Surrogate-model predictions for real and hypothetical materials (not calculations).

When 2L-HfSe (SG 194) is calculated with ML-r²SCAN+rVV10 (remark: this method failed a lab check), the interlayer separation energy is 0.52 J/m^2.
When sulvanite-type Cu3TaTe4 is calculated with ML-HSEsol, the ΔHf is -0.4 eV per atom.
When amorphous calcium-zirconium-magnesium (55 at.% Ca, 26 at.% Zr and 19 at.% Mg) is calculated with ML-r²SCAN (remark: a learned potential made the glass), the density ρ is 2.5 g/cm^3.
We ran ML-r²SCAN+rVV10 on SrNdCoSi in C2/m and found that its bulk modulus K is 30 GPa.